Estimates for ideal, clean interfaces

estimated r²SCAN+rVV10 predicts that the cubic NbRh3 (100)/cubic Mo3Ga (110) interface has a work of separation of 5.12 J/m².

estimated r²SCAN+rVV10 gives the cubic Rh (100)/tetragonal MnPt (001) interface a work of separation of 5.08 J/m².

estimated r²SCAN+rVV10 gives the cubic NdPdBi (100)/rhombohedral AgInO2 (01-12) interface a work of separation of 1.62 J/m².

estimated r²SCAN+rVV10 predicts that a La (001)/TaC (001) stack (remark: this method has passed no lab check, and failed one on pairs that react) has a work of separation of 2.28 J/m².

estimated r²SCAN+rVV10 predicts that the cubic Pd (110)/monoclinic Nb2Se (100) interface has a work of separation of 3.05 J/m².

estimated r²SCAN+rVV10 gives the hexagonal CuI (10-10)/cubic InP (111)B interface a work of separation of 0.52 J/m².

estimated r²SCAN+rVV10 gives the tetragonal La2BiO2 (101)/monoclinic TaAs2 (10-1) interface a work of separation of 1.05 J/m².

estimated r²SCAN+rVV10 gives P63/mmc AuSn(10-11) on R-3 BaSnF6(11-20) (remark: this method failed a lab check: work of separation) a work of separation of 0.37 J/m².